Surrogate-model predictions

TiIr3(110)/lithium nitride (10-10) | surrogate r²SCAN+rVV10 (remark: this method failed a lab check: work of separation) | work of separation: 2.66 J/m²
Pd(111) on TaN-ended Ta2N(11−21) (ε-Fe2N structure) | surrogate r²SCAN+rVV10 (remark: this method has passed no lab check, and failed one on pairs that react) | work of separation: 4.6 J/m²
Pm-3m LaPb3(100) on I-4 ZnAl2Se4(100) | surrogate r²SCAN+rVV10 (remark: this method failed a lab check: work of separation) | work of separation: 0.64 J/m²
TaNi3(010)/terbium monotelluride (100) | surrogate r²SCAN+rVV10 | work of separation: 2.87 J/m²
KAgO(110)/Sb2TeSe2(0001) | surrogate r²SCAN+rVV10 | work of separation: 0.34 J/m²
hafnium(0001)/molybdenum mononitride (11-20) | surrogate r²SCAN+rVV10 | work of separation: 4.79 J/m²
AlB2-type yttrium disilicide (10-11)/YGe(111) | surrogate r²SCAN+rVV10 | work of separation: 1.61 J/m²
AlInP2(100) [zincblende (110)]/zinc aluminate (110) | surrogate r²SCAN+rVV10 | work of separation: 1.7 J/m²